Rough figures, taken from calculations and perturbed at random.

Note on an Y–Y defect pair (Y_Al–Y_Al) in α-alumina: (+/2+) level relative to the valence band maximum with approximate r2SCAN meta-GGA is about -0.28 eV.
The approximate HSE06+SOC prediction for the ΔSBH for electrons of the arsenic interstitial at site 1 (4 Ti, 2 Ge and 1 Si neighbours) in an amorphous Ti₀.₆₂(Si,Ge)0.38 contact layer on Si₀.₅Ge₀.₅ (sample 4) is 0.1 eV.
For Si on Ge's site next to interstitial O in diamond-cubic Ge (Fd-3m), we find the approximate HSE06 hybrid DFT binding energy (neutral pair from neutral constituents, positive means attraction) to be about 1.1 eV.
For Ag migration by the interstitial mechanism in TiO2 (P42/mnm, rutile, charge +2, unpaired electrons: 1) (remark: The test that the top is a first-order saddle didn't settle), approximate HSE06 hybrid DFT gives the Em along [0 0 1] as about 0.54 eV.
Approximate r2SCAN meta-GGA puts the solute segregation energy at the strongest trapping site for In in Al at 700 K at about -0.9 eV.
Checked the approximate r2SCAN meta-GGA migration energy (Em) for three-dimensional transport for Auᵢ migration in alumina (Al₂O₃) (R-3c, No. 167, corundum, 1- charge state) (remark: In r2SCAN a form with the displaced host atom further from the guest, or the host further rearranged, lies up to 0.1 eV below the lowest compact form) and got 1.3 eV.
